Estimated by a model fitted to DFT

crystal; method; remark; result
P6/mmm CoSn(10-10) on P42/mnm GeO2(100); surrogate r2SCAN+rVV10; this method failed a lab check: work of separation; work per unit area to separate the interface into two free surfaces 1.1 J/m2
Cmcm HfTe5(010) on Pmn21 Cu2HgSiSe4(010); surrogate r2SCAN+rVV10; this method failed a lab check: work of separation; work per unit area to separate the interface into two free surfaces 0.3 J/m2
In(110) [I4/mmm] deposited on LaOBr(001) [P4/nmm]; surrogate r2SCAN+rVV10; this method failed a lab check: work of separation; work per unit area to separate the interface into two free surfaces 0.2 J/m2
Hf-ended HfB₂(0001) (aluminium diboride structure) with an Ir(001) overlayer; surrogate r2SCAN+rVV10; this method has passed no lab check, and failed one on pairs that react; reversible work per unit area to separate the interface into two free surfaces 7.1 J/m2
Ti₃Ge(101) [I4̄] deposited on Ba₃MgNb₂O₉(0001) [P3̄m1]; surrogate r2SCAN+rVV10; this method failed a lab check: work of separation; work per unit area to separate the interface into two free surfaces 2.1 J/m2
Cu(001) on ZnF2(100) (rutile structure); surrogate r2SCAN+rVV10; this method has passed no lab check, and failed one on pairs that react; reversible work per unit area to separate the interface into two free surfaces 0.6 J/m2
YTaO₄(001) [P2/c] deposited on AlN(112̄0) [P6₃mc]; surrogate r2SCAN+rVV10; -; work per unit area to separate the interface into two free surfaces 2.9 J/m2
TiSb₂(110) [I4/mcm] deposited on K₃P(101̄0) [P6₃/mmc]; surrogate r2SCAN+rVV10; this method failed a lab check: work of separation; work per unit area to separate the interface into two free surfaces 0.8 J/m2